A fitted model's guesses for materials that may not exist (not first-principles results):

[ML-r2SCAN meta-GGA] PdIrCuFe [No. 11]: charge-current spin polarization Pj = 34 %
[ML-r2SCAN+U] CrBSe3 [No. 167]: mean-field ordering temperature = 134 K
[ML-r2SCAN+rVV10] Bi3C9SeN3 [P6mm], at 300 K: median MFP of heat-carrying phonons = 23.6 nm
[ML-r2SCAN meta-GGA] Mn2RhAu6 [C2/m]: density of states at the Fermi energy = 0.302 per eV per atom